triclinic BaB2(TeO3)4 (space group P-1) by ML-r²SCANh -> static dielectric constant κ 14
interface of InP with Al0.5Ga0.5As0.125Sb0.875, pseudomorphic on AlAs0.875Sb0.125(001) by ML-HSE06 with spin–orbit coupling (remark: this method failed a lab check) -> VBM of InP relative to Al0.5Ga0.5As0.125Sb0.875 -1.1 eV
IrGa–6H-SiC (000-1) interface by ML-DFT-r2SCAN -> specific interface energy γ_i 1.0 J/m2
AgCuZnGeTe4 (space group I-4), (110) surface by an ML model of the study of adsorption in HSE06 (starting from r²SCAN's structures) -> OH adsorption energy (HSE06) 0.5 eV
orthorhombic PtTi5O12 (space group P2_12_12) by ML-DFT-r2SCAN -> estimated E_gap 1.8 eV
orthorhombic dicalcium germanide, vanadium on the Ca site by ML-r²SCAN with HSE06 band edges (remark: further charges may be stable) -> acceptor ionization energy (0/−) 0.6 eV
Gd4Ti3O12 (space group P21/c), O on Gd's site by ML-r²SCAN with HSE06 band edges (remark: further charges may be stable) -> acceptor ionization energy (0/−) 1.8 eV
rhombohedral Y2Ti7NiB3C (space group R-3m) by ML-DFT-r2SCAN -> bulk modulus 126 GPa
interface of KNbO3 with Ba0.5Ca0.5Zr0.25Hf0.75O3, pseudomorphic on LaInO3(001) by an ML model of a dielectric-dependent hybrid with spin–orbit coupling (remark: this method failed a lab check) -> CBM of Ba0.5Ca0.5Zr0.25Hf0.75O3 relative to KNbO3 2.6 eV
triclinic silver ditungstate (Ag2W2O7) (space group P-1), N(O) center by ML-DFT-HSE06 (remark: further charges may be stable) -> transition level ε(+/0) measured from the VBM 0.3 eV
Al(001) on LaScO3(001) (orthorhombic perovskite structure) by ML-r²SCAN+rVV10 with HSE06 band edges -> Schottky barrier to the conduction band 1.7 eV
Au4HfTe4 (space group P-43m) by ML-DFT-r2SCAN -> optical dielectric constant 12
orthorhombic SrBiO2Cl(130) surface (space group Cmcm), from the bulk band edges by ML-DFT-HSE06 -> ionization potential (IP) 5.8 eV
Sr2LuSbO6 (space group P21/c) by ML-DFT-r2SCAN -> hole effective mass 4 mₑ
orthorhombic Cr2SiScF7 (space group Imm2), Cr vacancy migration, ion charge: 1, path: the easiest by ML-r²SCAN+U on a learned potential's paths -> migration barrier 1.3 eV
Al2MoO6 (space group C2/c) by ML-r²SCANh (remark: without LO-TO splitting) -> maximum zone-center phonon frequency (no LO-TO splitting) 1015 cm-1